None of the values below was calculated or measured; each is a machine-learned estimate of what the named method would yield. Some random noise has been added.

In the case of As on Ge's site next to Ta on Ge's site in zinc-blende SiGe (F-43m, an ordered alloy), the binding energy (positive if they attract) (between neutral defects) from estimated hybrid DFT (HSE06) is 0.4 eV.
Turning to an interface between ScGe and Si(100) containing Se at a site normally held by Si (remark: an idealized interface), the estimated DFT (r2SCAN) interface segregation energy (referenced to the dopant inside the semiconductor, negative if the best interface site attracts it) amounts to about -3.4 eV.
Note on Cu on Si's site next to interstitial Mo in diamond cubic Si (Fd-3m): binding energy (positive if they attract) (between neutral defects) with estimated hybrid DFT (HSE06) is about 2.0 eV.
Estimated relaxed separation work (lower of the values for leaving the impurity on the film or on the substrate) for the interface between Ir(001) and rhombohedral perovskite-structured LaAlO3(11-20) containing S at 13.2 atoms per nm² (remark: this method failed a lab check: a work of adhesion's change between two substrates) (estimated r2SCAN+rVV10): 0.60 J/m^2.
Checked the estimated hybrid DFT (HSE06) binding energy (neutral defects, positive = bound) for the S(i)-Sc(i) associate in BN (boron nitride) (F-43m, cubic) and got about 5.2 eV.
Note on monolayer MoTe2 with an extra Cu atom on the monolayer sitting right next to N occupying one Mo site (remark: all defects neutral): pair binding energy with estimated hybrid DFT (HSE06) is 3.3 eV.
Property: bulk-to-interface segregation energy; system: interstitial N at the interface of Ir on Si(111) (remark: an idealized interface); estimated DFT (r2SCAN) value: -1.0 eV.
